Surrogate-model predictions for possibly hypothetical materials (not calculations).

1. Al3BaCaH3O12Se2 (space group P21/c, No. 14), absolute temperature 300 K: ML-r2SCAN isotopically pure κph 1.9 W/mK
2. S6Sn2TaTl (space group P-3m1, No. 164): ML-r2SCAN E_f -0.6 eV/atom
3. Si15B48C15H22 glass (at.%, 1.914 g/cm3): ML-r2SCAN (remark: a learned potential made the glass) static dielectric constant ε0 11
4. AcF4H (space group Cmcm, No. 63): ML-HSE06 estimated electronic band gap 9.2 eV
5. 44.9Al2O3·55.1MgO glass: an ML model of a learned potential density 2.9 g/cm³
6. Fd-3m YPt2(100)/P4/nmm PrTeF(101) stack, lattice match 3: ML-r2SCAN+rVV10 with HSE06 band edges (remark: this method failed a lab check; 4f levels left out) Schottky barrier to the conduction band 0.0 eV
7. GeK2Li2S4 (space group Fddd, No. 70): ML-r2SCAN bulk modulus K 24 GPa
8. TiAl(101) on HfGeO4(001) (scheelite structure): ML-r2SCAN+rVV10 with HSE06 band edges Schottky barrier to the conduction band 1.7 eV
9. amorphous Si72W24N4 at 2.515 g/cm³: ML-r2SCAN (remark: a learned potential made the glass) static dielectric constant ε0 19
10. single-layer GaSe contacted by TaS2: ML-r2SCAN+rVV10 unrelaxed work of adhesion 0.3 J/m2
11. Cd2MgS3 (space group Imm2, No. 44), vanadium-on-Mg substitution: ML-HSE06 (remark: further charges may be stable) (0/+1) thermodynamic transition level above the valence band edge 2.1 eV
12. AlFe14Zn (space group P4/mmm, No. 123): ML-PBEsol + spin-orbit coupling resistivity ρ at 300 K 22 μΩ-cm